Task: estimate the ML-HSE06 hybrid DFT result for KRb2Al7Si3F36 (R-3).
Answer: predicted band gap Eg 9.84 eV

Task: estimate the ML-r2SCAN+U result for CaZrW(PO4)3 (R3c).
Answer: G-modulus 40.4 GPa

Q: What does ML-r2SCAN meta-GGA give for a (11-20)-oriented surface of TaOCl3 (P6_3/m)?
A: The surface energy per unit area is 0.04 J/m².

Task: estimate the ML-HSE06 hybrid DFT result for a (130)-oriented surface of SrHf2O5 (Cmcm) (from the bulk band edges).
Answer: E_vac − E_VBM 6.39 eV

Task: estimate the ML-r2SCAN, quasi-harmonic to first order result for Ti3PtC (Cmcm).
Answer: r²SCAN orientation-averaged coefficient of linear thermal expansion at 300 K 7.4 ppm/°C

Task: estimate the ML-r2SCAN+rVV10 result for I-42d ZnSnSb2(110) on P-3m1 La2O3(0001) (remark: this method failed a lab check).
Answer: W_sep 0.57 J/m²

Q: What does ML-r2SCAN meta-GGA give for Pd2AuSn4 (C2/m)?
A: The bare plasma frequency ωpl is 5.85 eV.

Q: What does ML-r2SCAN with HSE06 band edges give for a Ni-on-Mo substitution (Ni_{Mo}) in LiInMo3O8 (P3m1) (remark: further charges may be stable)?
A: The (0/-) CTL above the VBM is 1.56 eV.

Task: estimate the ML-r2SCAN, quasi-harmonic to first order result for Cs2Tl6Zn2Se5O (I-42m).
Answer: r²SCAN orientation-averaged coefficient of linear thermal expansion at 300 K 23.9 ppm/°C

Task: estimate the ML-r2SCAN meta-GGA result for the amorphous SiO2/HfO2 interface modified by an oxide layer of 50 at.% Al and 50 at.% Y on a cation basis (remark: a learned potential made the glass; this method failed a lab check; the HfO2 is largely crystalline).
Answer: threshold voltage shift -0.171 V

Q: What does ML-r2SCAN meta-GGA give for Zr6AuC4 (Cmcm) (remark: without LO-TO splitting)?
A: The ω_max(Γ) is 607 1/cm.

Q: What does ML-r2SCAN+rVV10 give for U2O5Cl4 (P-1)?
A: The effective mass (holes) is 4.6 m_0.

Task: estimate the ML-r2SCAN meta-GGA result for a-Zr–Y–O (29.1 at.% Zr, 5.1 at.% Y and 65.8 at.% O) (remark: a learned potential made the glass).
Answer: DC dielectric constant 23.3

Q: What does ML-r2SCAN meta-GGA give for a dilute Cu solute in Ti (P63/mmc)?
A: The dissolution energy from the elemental solute is 0.38 eV.

Task: estimate the ML-HSE06 hybrid DFT result for Rb2MnCl3F (Immm).
Answer: predicted band gap Eg 5.39 eV

Task: estimate the ML-HSE06 + SOC result for an In0.125Al0.6875Ga0.1875N/In0.0625Al0.75Ga0.1875N heterostructure (substrate: AlN(0001)) (remark: this method failed a lab check).
Answer: valence band discontinuity ΔEv (positive if higher in the first layer) 0.18 eV

Q: What does ML-r2SCAN+D4 give for La7Ti4Si6Se12 (Immm)?
A: The predicted band gap Eg is 0.00 eV.

Task: estimate the ML-r2SCAN+rVV10 result for bilayer MoO2I2 (remark: this method failed a lab check).
Answer: work of separation W_sep 0.256 J/m²

Task: estimate the ML-r2SCAN meta-GGA result for a crystalline AlHf/amorphous ZrO2 gate stack, with 4.5 O/nm² at the interface (remark: a learned potential made the glass).
Answer: unrelaxed work of separation 3.55 J/m²

Task: estimate the ML-r2SCAN meta-GGA result for a (01-18)-oriented surface of ordered Sr2Ge0.5Si0.5 (R-3m).
Answer: surface energy per unit area 0.57 J/m²

Task: estimate the ML-HSE06 hybrid DFT result for AlY2RhO6 (P-1).
Answer: predicted band gap Eg 3.38 eV

Task: estimate the ML-HSE06 hybrid DFT result for a Ge-on-P substitution (Ge_{P}) in In3AsP2 (Cc) (remark: further charges may be stable).
Answer: (0/-) CTL above the VBM 0.10 eV

Task: estimate the ML-r2SCAN meta-GGA result for melilite-type Sm2Be2GeO7 (remark: without LO-TO splitting).
Answer: ω_max(Γ) 957 1/cm

Task: estimate the ML-r2SCAN meta-GGA result for Cs5Sc3Zn12Ge9 (P4/mmm).
Answer: electron-phonon resistivity at 300 K 59 μΩ-cm